# Neural-network predictions for possibly hypothetical materials (not calculations)

| formula | space group | case | functional | remark | transition level above valence band (0/-1) [eV] |
|---|---|---|---|---|---|
| LaY7O12 | C2/c | Se substitutional on O | ML-DFT-HSE06 | further charges may be stable | 5.07 |